Machine-learning estimates, not calculations

With estimated r2SCAN+rVV10, we obtain for face-centered cubic gold(111) deposited on monoclinic SrBiO$_{3}$(011) (remark: this method failed a lab check: work of separation) a work of separation of 0.86 J/m².
Calculations on rhombohedral calcium hexafluoroplatinate (01-12) deposited on cubic cesium chloride (110) with estimated r2SCAN+rVV10 yield a work of separation of 0.42 J/m².
With estimated r2SCAN+rVV10, we obtain for hexagonal praseodymium(0001) deposited on hexagonal dysprosium(10-11) a work of separation of 2.2 J/m².
Calculations on hexagonal magnesium(10-10) deposited on orthorhombic CaTi$_{2}$O$_{4}$(010) with estimated r2SCAN+rVV10 yield a work of separation of 1.7 J/m².
With estimated r2SCAN+rVV10, we obtain for B2 SmRh(111) deposited on delafossite PtCoO$_{2}$(0001) a work of separation of 5.09 J/m².
With estimated r2SCAN+rVV10, we obtain for monoclinic niobium ditelluride (10-1) deposited on rhombohedral barium hexafluorotitanate (10-10) (remark: this method failed a lab check: work of separation) a work of separation of 0.22 J/m².
With estimated r2SCAN+rVV10, we obtain for trigonal SrZn$_{2}$P$_{2}$(10-11) deposited on tetragonal platinum(II) sulfide (110) a work of separation of 1.46 J/m².
Calculations on Cmcm NiB(010) on Fm-3m Ag(110) with estimated r2SCAN+rVV10 yield a work of separation of 2.5 J/m².